Estimated by a model fitted to DFT

orthorhombic HfO2 [Pca21, no. 29], yttrium-molybdenum pair (Y(Hf)–Mo(Hf)) / ML-predicted HSE06 / binding energy (positive if they attract) (Mo_Hf(-1) + Y_Hf(-1) → Mo_Hf–Y_Hf(-2)) -0.09 eV
wurtzite ZnO [P63mc, no. 186], nickel-lithium pair (Ni(i)–Li(i)) / ML-predicted HSE06 / binding energy (positive if they attract) (Li_i(+1) + Ni_i(+1) → Li_i–Ni_i(+2)) -0.41 eV
tetragonal TiO2 [I41/amd, no. 141], ruthenium interstitial migration, anatase, +3 charge state / estimated r²SCAN / migration barrier 1.39 eV
theta-Al2O3 [C2/m, no. 12], calcium-carbon pair (Ca(Al)–C(Al)) / ML-HSE06 (remark: shallow levels aren't counted) / transition level above valence band (-1/-2) 5.22 eV
cubic ZnS [F-43m, no. 216], hafnium interstitial migration, zinc-blende, +2 charge state / ML-predicted r²SCAN / migration barrier 1.4 eV
beta-Ga2O3, zinc-lutetium pair (Zn(Ga)–Lu(Ga)) / ML-HSE06 (remark: shallow levels aren't counted) / transition level above valence band (0/-1) 1 eV
beta-Si3N4 [P63/m, no. 176], hydrogen-lithium pair (H(i)–Li(Si)) / ML-estimated HSE06 (remark: shallow levels aren't counted) / transition level above valence band (-2/-4) 5.58 eV
InGaZnO4 [P2/m], Ge on Zn's site next to Na on In's site, an ordered alloy / ML-predicted HSE06 / binding energy (positive if they attract) (Ge_Zn(+2) + Na_In(-1) → Ge_Zn–Na_In(+1)) 0.83 eV
monoclinic ZrO2, tellurium-indium pair (Te(O)–In(Zr)) / ML-predicted HSE06 / binding energy (positive if they attract) (In_Zr(-1) + Te_O(0) → In_Zr–Te_O(-1)) 0.64 eV
rhombohedral YOF [R-3m, no. 166], sulfur interstitial migration, rhombohedral, -2 charge state / estimated r²SCAN / migration barrier 1.6 eV
cubic GaSb, titanium-silicon pair (Ti(Ga)–Si(Sb)) / ML-estimated HSE06 / binding energy (positive if they attract) (Fermi level at the conduction band's bottom) 0.31 eV
zinc-blende InP [F-43m], vacancy of In next to interstitial Fe / ML-estimated HSE06 (remark: shallow levels aren't counted) / transition level above valence band (+1/0) 0.13 eV
3C-SiC [F-43m], Al on Si's site next to Te on Si's site / ML-estimated HSE06 / binding energy (positive if they attract) (Al_Si(-1) + Te_Si(+2) → Al_Si–Te_Si(+1)) 0.85 eV
rhombohedral LiTaO3 [R3c, no. 161], gallium interstitial migration, rhombohedral, +1 charge state / estimated r²SCAN / migration barrier 0.94 eV
tetragonal HfSiO4 [I41/amd, no. 141], tantalum-cadmium pair (Ta(Hf)–Cd(Hf)) / estimated HSE06 (remark: shallow levels aren't counted) / transition level below conduction band (+1/0) 6.69 eV
h-BN [P63/mmc], Ga on B's site next to W on B's site / ML-estimated HSE06 / binding energy (positive if they attract) (Ga_B(0) + W_B(+2) → Ga_B–W_B(+2)) 0.38 eV